Machine-learning estimates for materials that may not exist (not calculations)

ML-r2SCAN+rVV10 with HSE06 band edges predicts that the LiZnP(110)/ScNiBi(110) interface has a CBO (LiZnP relative to ScNiBi) of 0.65 eV. ML-r2SCAN+rVV10 with HSE06 band edges predicts that P-3m1 Sm2O2S(01-11) on P42/mnm TiO2(110) (remark: 4f levels left out) has a CBO (Sm2O2S relative to TiO2) of 1.88 eV. ML-r2SCAN+rVV10 with HSE06 band edges predicts that the CaPtO3(001)/ThCl4(100) interface has a CBO (CaPtO3 relative to ThCl4) of -0.35 eV. ML-r2SCAN+rVV10 with HSE06 band edges predicts that the ZrCoBi(100)/BaO2(001) interface has a CBO (ZrCoBi relative to BaO2) of -1.15 eV.